These calculated values have been blurred a little, so none is exact.

With exchange and correlation described by approximate hybrid DFT (HSE06), the complex binding energy (energy released on pairing) for Fermi energy at the conduction band edge for the Sc-H pair (Sc_Mg–H_i) in B1 magnesium oxide is 1.00 eV.
Checked the approximate hybrid DFT (HSE06) complex binding energy (energy released on pairing) for neutral defects for the Lu-Li pair (Lu_Hf–Li_i) in monoclinic hafnium oxide and got 5.4 eV.
We report the approximate hybrid DFT (HSE06) complex binding energy (energy released on pairing) for neutral defects for the N-Si pair (N_O–Si_Hf) in HfO2 (hafnium oxide) (Pca2_1, No. 29) as about 0.8 eV.
Property: complex binding energy (energy released on pairing) for (La_Hf-Sn_Hf)′ formed from La_Hf′ + Sn_Hf×; system: La on Hf's site next to Sn on Hf's site in monoclinic HfO2 (P21/c); approximate DFT (r2SCAN) value: about 0.16 eV.
Next is Te substituting for Ge or Si at the interface of Ge grown on Si0.25Ge0.75(001) (1.59×10¹⁴ cm⁻²) (remark: the alloy is an ordered stand-in), where approximate DFT (r2SCAN) puts the energy relative to the main interface site (Ge site, third atomic layer of Si0.25Ge0.75) at about 0.01 eV.
The complex binding energy (energy released on pairing) for neutral defects obtained with approximate hybrid DFT (HSE06) for C on O's site next to Hf on Zr's site in monoclinic ZrO2 (P21/c) is about -0.02 eV.
Question: For Ga for Si in plane 4 (site 1, with 4 Si as neighbours) at a contact of amorphous Ti0.33Si0.67 on Si, sample 1, what is the electron injection barrier shift in approximate r2SCAN (VASP, unrelaxed, k points: 4)? Answer: 0.46 eV.
In the approximate HSE06 with spin–orbit coupling description of substitutional Ga on Si site 2 (2 Ge and 2 Si neighbors) in layer 2 of the a-Ni0.50(Si,Ge)0.50/Si0.5Ge0.5 interface (sample 1), the ΔE_seg (bulk reference) is -0.60 eV.
Note on interstitial Sn in the amorphous film of an a-Ti0.50Si0.50/Si contact (site 1, 1 Ti and 8 Si neighbors, sample 1): electron injection barrier shift with approximate HSE06 (VASP, unrelaxed) is -0.06 eV.
With exchange and correlation described by approximate hybrid DFT (HSE06), the metastable E_CBM - E(+1/0) for As on Ge's site next to F on O's site in rutile GeO2 (P42/mnm) is about 1.7 eV.
With the approximate r2SCAN (Ansatz, unrelaxed) functional, the ΔE_seg (bulk reference) for Sn for Si in plane 1 (site 1, with 3 Ti and 3 Si as neighbours) at a contact of amorphous Ti0.50Si0.50 on Si, sample 11 works out to about -0.66 eV.
Property: complex binding energy (energy released on pairing) for neutral defects; system: the Al-H pair (Al_Hf–H_i) in ordered Hf0.5Zr0.5O2 (Pc, No. 7, long-range-ordered alloy); approximate hybrid DFT (HSE06) value: about 5.43 eV.
With exchange and correlation described by approximate DFT (r2SCAN), the energy at the Ga site in the seventh atomic layer of GaAs relative to the main interface site for substitutional Be on the Ga or In site at the In0.25Ga0.75As/GaAs(001) heterointerface (1.56×10¹⁴ cm⁻²) is 0.08 eV.
In approximate DFT (r2SCAN), the migration barrier for 3D diffusion associated with interstitial Cl (Cl_i) diffusion in GaN (gallium nitride) (P6_3mc, No. 186, wurtzite, q=+1) is 0.8 eV.
The entry for N on O's site next to Nb on Hf's site in monoclinic HfO2 (P21/c) records the approximate DFT (r2SCAN) lowest energy found relative to the nearest-neighbour configuration for defects 4.02 Å apart in charge state 0 as 0.2 eV.
